Predictions of a model fitted to DFT for real and hypothetical materials

Calculations on cubic ScSe(100)/tetragonal Hf5Te4(110) with ML-r2SCAN+rVV10 yield a minimum atom–atom distance between film and substrate of 2.77 Å. Calculations on MAX-phase Zr2InN(0001)/fcc Th(111) with ML-r2SCAN+rVV10 yield a minimum atom–atom distance between film and substrate of 3.09 Å. Calculations on tetragonal WSi2(101)/tetragonal TeO2(101) with ML-r2SCAN+rVV10 yield a minimum atom–atom distance between film and substrate of 1.63 Å. Calculations on hexagonal Dy(0001)/cubic LaTe(100) with ML-r2SCAN+rVV10 yield a minimum atom–atom distance between film and substrate of 3.08 Å. Calculations on Pm-3m TmTl(110) on Fm-3m CaO(100) with ML-r2SCAN+rVV10 yield a minimum atom–atom distance between film and substrate of 2.22 Å. Calculations on trigonal CaCd2Sb2(0001)/tetragonal TlInSe2(100) with ML-r2SCAN+rVV10 yield a minimum atom–atom distance between film and substrate of 2.83 Å. With ML-r2SCAN+rVV10, we obtain for rhombohedral AlF3(11-20)/α-AlAsO4(01-12) a minimum atom–atom distance between film and substrate of 1.71 Å. With ML-r2SCAN+rVV10, we obtain for hexagonal Hf5Al3N(10-10)/orthorhombic RbO(011) a minimum atom–atom distance between film and substrate of 3.05 Å. Calculations on R-3 CrBr3(0001) on P63/mmc La(0001) with ML-r2SCAN+rVV10 yield a minimum atom–atom distance between film and substrate of 3.06 Å. Calculations on R-3m MoB2(10-14) on C2/m TiO(001) with ML-r2SCAN+rVV10 yield a minimum atom–atom distance between film and substrate of 2.13 Å. With ML-r2SCAN+rVV10, we obtain for P6/mmm LaGa2(10-12) on C2/c Li3TaO4(001) a minimum atom–atom distance between film and substrate of 2.33 Å. Calculations on cubic ZnGa2O4(100)/cubic ZrIr3(100) with ML-r2SCAN+rVV10 yield a minimum atom–atom distance between film and substrate of 2.09 Å. Calculations on cubic Ba3SnO(111)/half-Heusler TaRuSb(110) with ML-r2SCAN+rVV10 yield a minimum atom–atom distance between film and substrate of 2.71 Å. With ML-r2SCAN+rVV10, we obtain for Ia-3 Mg3P2(110) on Fm-3m BaF2(111) a minimum atom–atom distance between film and substrate of 1.92 Å. Calculations on orthorhombic Sr2PdO3(101)/orthorhombic BaSiO3(001) with ML-r2SCAN+rVV10 yield a minimum atom–atom distance between film and substrate of 2.37 Å. Calculations on A15 Nb3Te(100)/orthorhombic CsCuO(100) with ML-r2SCAN+rVV10 yield a minimum atom–atom distance between film and substrate of 2.01 Å. With ML-r2SCAN+rVV10, we obtain for R-3c CaCO3(10-14) on Pna21 MgSiN2(100) a minimum atom–atom distance between film and substrate of 1.74 Å. Calculations on rutile IrO2(110)/L21 Co2FeAl(111) with ML-r2SCAN+rVV10 yield a minimum atom–atom distance between film and substrate of 1.80 Å. With ML-r2SCAN+rVV10, we obtain for cubic Ba3SnO(110)/cubic YIr2(110), coincidence cell 3 a minimum atom–atom distance between film and substrate of 2.67 Å. Calculations on tetragonal VNi3(112)/orthorhombic SrGd2O4(001) with ML-r2SCAN+rVV10 yield a minimum atom–atom distance between film and substrate of 1.81 Å. With ML-r2SCAN+rVV10, we obtain for Cmcm NiB(010) on Pbca PdS2(001) a minimum atom–atom distance between film and substrate of 2.16 Å. Calculations on Cmcm TiSi2(021) on P42/mnm SnO2(110) with ML-r2SCAN+rVV10 yield a minimum atom–atom distance between film and substrate of 1.64 Å. With ML-r2SCAN+rVV10, we obtain for R-3m CdCN2(11-20) on Fm-3m Au(100), fit 2 a minimum atom–atom distance between film and substrate of 2.39 Å. Calculations on rock-salt ThP(100)/hexagonal MoTe2(0001) with ML-r2SCAN+rVV10 yield a minimum atom–atom distance between film and substrate of 3.34 Å.